Properties predicted by machine learning for materials that may not exist (not calculations):

Ta<sub>3</sub>Rh electrode on a-HfO<sub>2</sub> / ML-r2SCAN (remark: a learned potential made the glass; this method failed a lab check) / metal gate effective work function: 3.79 eV
a-LaSrAlO<sub>x</sub> (La:Sr:Al = 50:26:24) / ML-r2SCAN+rVV10 (remark: a learned potential made the glass) / per-atom formation energy: -3.45 eV/atom
Al<sub>7</sub>RbO<sub>2</sub>N<sub>6</sub> [#62] / ML-r2SCAN+rVV10 / m<sub>e</sub>*: 0.42 mₑ
VH<sub>2</sub> deposited on InGaAs<sub>2</sub> (110) / ML-r2SCAN with HSE06 band edges (remark: this method failed a lab check) / electron Schottky barrier: -0.23 eV
a-Ge-Sr-O-N (cation ratio Ge:Sr = 63:37, N/(N+O) = 0.12) / ML-r2SCAN (remark: a learned potential made the glass) / ΔE<sub>form</sub>: -2.28 eV/atom
cubic Laves phase NdMg<sub>2</sub> (100) on top of monoclinic HfO<sub>2</sub> (10-1) / ML-r2SCAN+rVV10 with HSE06 band edges (remark: this method failed a lab check; 4f levels left out) / electron Schottky barrier: 1.12 eV
TbMgB5O10 [P21/c] / ML-r2SCAN / electronic contribution to the dielectric constant: 3.02
a-BInPO<sub>x</sub> (B:In:P = 68:20:12) / ML-r2SCAN with HSE06's shift (remark: a learned potential made the glass; this method failed a lab check) / estimated Tauc band gap: 5.28 eV